1. Pm-3m ScPd3(100) on Pnma SrH2(100): ML-r2SCAN+rVV10 with HSE06 band edges (remark: this method failed a lab check) φ_Bn 1.5 eV
2. Pm-3m LaB6(111) on R-3 CaSnO3(0001): ML-r2SCAN+rVV10 with HSE06 band edges (remark: this method failed a lab check) φ_Bn 0.7 eV
3. hexagonal NbN(10-10)/MgSe2(100): ML-r2SCAN+rVV10 with HSE06 band edges (remark: this method failed a lab check) φ_Bn 2.0 eV
4. P63/mmc NbSe2(0001) on R-3 La4Ti3O12(0001): ML-r2SCAN+rVV10 with HSE06 band edges (remark: this method failed a lab check) φ_Bn 3.7 eV
5. P6/mmm ScB2(10-11) on R-3c Ga2O3(0001): ML-r2SCAN+rVV10 with HSE06 band edges (remark: this method failed a lab check) φ_Bn 0.5 eV
6. Ir3Si4(100)/ZnSe(111)A: ML-r2SCAN+rVV10 with HSE06 band edges (remark: this method failed a lab check) φ_Bn 0.9 eV
7. TiN(100)/BaSi2O5(100): ML-r2SCAN+rVV10 with HSE06 band edges (remark: this method failed a lab check) φ_Bn 1.8 eV
8. Nb3Pt(111)/ZnGa2O4(111), fit 2: ML-r2SCAN+rVV10 with HSE06 band edges (remark: this method failed a lab check) φ_Bn 0.2 eV
9. Co2MnSi(110)/Ag2GeO3(001): ML-r2SCAN+rVV10 with HSE06 band edges (remark: this method failed a lab check) φ_Bn 0.1 eV
10. Nb2GaC(10-10)/rhombohedral BaTiO3(11-20): ML-r2SCAN+rVV10 with HSE06 band edges (remark: this method failed a lab check) φ_Bn 0.2 eV
11. Pm-3m ZrRu(100) on C2/m Ga2O3(100): ML-r2SCAN+rVV10 with HSE06 band edges (remark: this method failed a lab check) φ_Bn 0.0 eV
12. CoGe2(111)/RbI(100): ML-r2SCAN+rVV10 with HSE06 band edges (remark: this method failed a lab check) φ_Bn 2.5 eV
13. HfB2(10-11)/Ca3V2O8(100): ML-r2SCAN+rVV10 with HSE06 band edges (remark: this method failed a lab check) φ_Bn 0.7 eV
14. VNi3(112)/SrP(10-10): ML-r2SCAN+rVV10 with HSE06 band edges (remark: this method failed a lab check) φ_Bn 0.3 eV
15. ScGe2(021)/Lu2Ti2O7(100): ML-r2SCAN+rVV10 with HSE06 band edges (remark: this method failed a lab check) φ_Bn 0.7 eV
16. MoP(0001)/trigonal GeO2(10-10): ML-r2SCAN+rVV10 with HSE06 band edges (remark: this method failed a lab check) φ_Bn 1.1 eV
17. Al(110)/BaSi2O5(100): ML-r2SCAN+rVV10 with HSE06 band edges (remark: this method failed a lab check) φ_Bn 1.4 eV
18. HfW2(110)/Ca3AsN(100): ML-r2SCAN+rVV10 with HSE06 band edges (remark: this method failed a lab check) φ_Bn 0.4 eV
19. Pt(111)/InP(110), fit 4: ML-r2SCAN+rVV10 with HSE06 band edges (remark: this method failed a lab check) φ_Bn 0.3 eV
20. Fm-3m Co(111) on C2221 Y3TaO7(010): ML-r2SCAN+rVV10 with HSE06 band edges (remark: this method failed a lab check) φ_Bn 2.1 eV
21. Ni3Si(100)/HfSiO4(100): ML-r2SCAN+rVV10 with HSE06 band edges (remark: this method failed a lab check) φ_Bn 2.7 eV
22. BaNbO3(100)/AlGaN2(010) [wurtzite (10-10)]: ML-r2SCAN+rVV10 with HSE06 band edges (remark: this method failed a lab check) φ_Bn 1.5 eV
23. Pt(100)/SrMoO4(001): ML-r2SCAN+rVV10 with HSE06 band edges (remark: this method failed a lab check) φ_Bn 1.4 eV
24. hexagonal NbN(10-10)/RuSe2(100): ML-r2SCAN+rVV10 with HSE06 band edges (remark: this method failed a lab check) φ_Bn 0.1 eV